tetragonal ZnCo2Nb2 (space group P4/mbm) by ML-r2SCAN meta-GGA → modulus of rigidity (G) 80 GPa
EuInIrO6 (space group P-31c) by ML-r2SCAN meta-GGA → modulus of rigidity (G) 51 GPa
Sc12Al4Si7GeS8 (space group P312) by ML-r2SCAN meta-GGA → modulus of rigidity (G) 62 GPa
CaFe3B2 (space group P6/mmm) by ML-r2SCAN meta-GGA → modulus of rigidity (G) 93 GPa
monoclinic Pt26MgEu20Ba6 (space group Cm) by ML-r2SCAN meta-GGA → modulus of rigidity (G) 26 GPa
orthorhombic LiFAs4 (space group F222) by ML-r2SCAN+rVV10 → modulus of rigidity (G) 12 GPa
monoclinic RbAgS2O8 (space group C2/m) by ML-r2SCAN meta-GGA → modulus of rigidity (G) 15 GPa
hexagonal Os6CrTiB16 (space group P-6m2) by ML-r2SCAN meta-GGA → modulus of rigidity (G) 225 GPa